- Rb3ThPu2O6 (C2/m): ML-r²SCAN+rVV10 μ0M 0.508 T